ML-r2SCAN with HSE06 band edges predicts that Hg(S) in mercury indium sulfide Hg5In2S8 in No. 5 (remark: further charges may be stable) has a (0/-1) charge transition level above the VBM of 1.5 eV. ML-HSE06 gives Si(P) in ordered InAs0.5P0.5 in No. 115 (remark: further charges may be stable) a (0/-1) charge transition level above the VBM of 0.1 eV. ML-r2SCAN with HSE06 band edges predicts that v(Mg) in Sr4MgSi2N6 in No. 70 (remark: further charges may be stable) has a (0/-1) charge transition level above the VBM of 0.7 eV. ML-r2SCAN with HSE06 band edges predicts that W on Sb's site in Ca3Al3SbSi2O14 in P321 (remark: further charges may be stable) has a (0/-1) charge transition level above the VBM of 5.3 eV. ML-r2SCAN+rVV10 with HSE06 band edges gives Sc(W) in tungsten sulfide WS2 in No. 160 (remark: further charges may be stable) a (0/-1) charge transition level above the VBM of 0.1 eV. ML-r2SCAN with HSE06 band edges gives I on O's site in SiHgTeO in P-1 (remark: further charges may be stable) a (0/-1) charge transition level above the VBM of 0.7 eV. ML-HSE06 gives Ru(Zn) in ZnSiAsP in No. 24 (remark: further charges may be stable) a (0/-1) charge transition level above the VBM of 1.3 eV. ML-DD-RSH-CAM gives O(i) in BeBPSO8 in No. 3 (remark: further charges may be stable) a (0/-1) charge transition level above the VBM of 6.1 eV. ML-r2SCAN+rVV10 with HSE06 band edges predicts that N(S) in ordered Cs0.75K0.25BiP2S6 in No. 51 (remark: further charges may be stable) has a (0/-1) charge transition level above the VBM of 0.7 eV. ML-DD-RSH-CAM gives Li on H's site in H4Si3O4 in I-42d (remark: further charges may be stable) a (0/-1) charge transition level above the VBM of 7.9 eV. ML-HSE06 predicts that Co(Ti) in CaTiTeO6 in No. 149 (remark: further charges may be stable) has a (0/-1) charge transition level above the VBM of 1.8 eV. ML-r2SCAN with HSE06 band edges gives P(In) in ordered In0.25Al0.75P in No. 215 (remark: further charges may be stable) a (0/-1) charge transition level above the VBM of 2.2 eV. ML-HSE06 gives Er on As's site in Ge3AsP2 in C2/m (remark: further charges may be stable; 4f levels left out) a (0/-1) charge transition level above the VBM of 0.8 eV. ML-r2SCAN with HSE06 band edges predicts that Si(O) in Rb2BeSiO4 in No. 82 (remark: further charges may be stable) has a (0/-1) charge transition level above the VBM of 4.2 eV. ML-r2SCAN with HSE06 band edges predicts that Li(Sr) in Sr3(PO4)2 in No. 166 (remark: further charges may be stable) has a (0/-1) charge transition level above the VBM of 1.3 eV. ML-r2SCAN with HSE06 band edges predicts that Ba(O) in ordered Mg0.75Hg0.25O in No. 65 (remark: further charges may be stable) has a (0/-1) charge transition level above the VBM of 2.1 eV.